Ba₀.₅Sr₀.₅Hf₀.₂₅Ti₀.₇₅O₃–NaSbO₃ heterointerface (substrate: SrTiO₃(001))
functional: an ML model of a dielectric-dependent hybrid + spin-orbit coupling
remark: this method failed a lab check
conduction band lineup (NaSbO₃ measured from Ba₀.₅Sr₀.₅Hf₀.₂₅Ti₀.₇₅O₃): -1.19 eV

(100)-oriented BaDy₂PtO₅ surface (space group No. 127), from the bulk band edges
functional: ML-r2SCAN
remark: 4f levels left out
ionization potential: 2.69 eV

Ir (space group No. 225), dilute limit of Rh doping
functional: ML-r2SCAN
solution energy E_sol (elemental solute reference): -0.09 eV

ordered Ba₀.₈₇₅Sr₀.₁₂₅GeO₃ (space group No. 148)
functional: ML-r2SCAN
mean κ_lat at 300 K with no phonon–isotope scattering (r2SCAN phonon BTE): 1.37 W/m·K

ordered YScSi₁.₅Ge₁.₅N₆ (space group No. 9)
functional: ML-r2SCAN
hole effective mass: 2.60 m_0

AgAlO₃ (space group No. 51), interstitial Al
functional: ML-HSE06
remark: further charges may be stable
acceptor level (0/-) above Ev: 1.99 eV

TiAg2 (space group P6/mmm), (11-22) surface
functional: ML-r2SCAN
surface formation energy: 1.45 J m-2

Sc-doped Al at 500 K
functional: ML-r2SCAN
free energy of solute segregation to grain boundaries: -0.38 eV

Sr3Sn7Te8Se2 (space group R-3m)
functional: ML-r²SCAN+rVV10
G-modulus: 25.3 GPa

Mg₂HfTa₃N₆ (space group No. 193)
functional: ML-r2SCAN
bulk modulus B: 277 GPa

a-Zr₀.₅₆In₀.₄₄O₀.₈₅₃N₀.₆₁₈
functional: ML-r2SCAN
remark: a learned potential made the glass
low-frequency dielectric constant: 25.3

amorphous 87TiO₂·13CaO
functional: ML-r2SCAN
remark: a learned potential made the glass
low-frequency dielectric constant: 29.1

ScPd₂Ga on Si(100)
functional: ML-r2SCAN
energy per unit interface area: 0.47 J m-2

ScLuO3 (space group R-3), Sc vacancy, in the growth that favours it most
functional: ML-r²SCAN with HSE06 band edges
remark: further charges may be stable
formation energy with the Fermi level at midgap: 0.95 eV

Pt (space group No. 225), dilute limit of S doping
functional: ML-r2SCAN
solution energy E_sol (elemental solute reference): 1.76 eV

Tm₂Ga₂PtRh₄ (space group No. 25)
functional: ML-r2SCAN
electron-phonon resistivity at 300 K: 28.1 μΩ cm

β-In0.25Ga1.75O3/β-Al1.25In0.25Ga0.5O3 on β-Al0.5Ga1.5O3(001)
functional: an ML model of a dielectric-dependent hybrid + spin-orbit coupling
remark: this method failed a lab check
conduction band lineup (β-Al₁.₂₅In₀.₂₅Ga₀.₅O₃ measured from β-In₀.₂₅Ga₁.₇₅O₃): 0.84 eV

ordered HfTi₂Si₀.₅Ge₀.₅O₈ (space group No. 15)
functional: ML-r2SCAN
high-frequency dielectric constant: 5.10

Ga₃SbAs₂ (space group No. 9)
functional: ML-r²SCAN+rVV10
electron effective mass: 0.059 m_0

Pm-3m YbHg(100) on F-43m GaP(110)
functional: ML-r²SCAN+rVV10 with HSE06 band edges
remark: this method failed a lab check
electron Schottky barrier: 1.21 eV

amorphous Al45Y28Si19Ti8 oxide
functional: an ML model of a learned potential
density: 3.56 g cm⁻³

Nb₃Si (space group No. 86), pair of Nb_Si and Si_Nb antisite defects, charge: 0
functional: ML-r2SCAN
formation energy of a pair of neighbouring anti-site defects: 3.29 eV

(001)-oriented SrLu₆SnS₄ surface (space group No. 47)
functional: ML-r2SCAN
work function: 2.41 eV

Ca₃ScAlSb₄ (space group No. 62), H interstitial defect, growth conditions most conducive to defect formation
functional: ML-r²SCAN+rVV10 with HSE06 band edges
remark: further charges may be stable
formation energy with the Fermi level at midgap: 1.16 eV